ML estimates for materials that may not exist.

| Compound | Space group | System | Theory | Result |
|---|---|---|---|---|
| LaHCl2 | P63/mmc, no. 194 | - | ML-r2SCAN+rVV10 | electron DOS effective mass 10.7 m_0 |
| LaYCrPd4Au2 | F-43m, no. 216 | - | ML-r2SCAN | luminous transmittance of a 10 nm thick film 29.7 % |
| SrAlRuO3(O2) | P21/c, no. 14 | - | ML-r2SCAN+U | atomic volume 12.3 Å^3/atom |
| MgBeTe2 | Cm | at 300 K | ML-r2SCAN | lattice thermal diffusivity (D_lat) 10.3 mm²/s |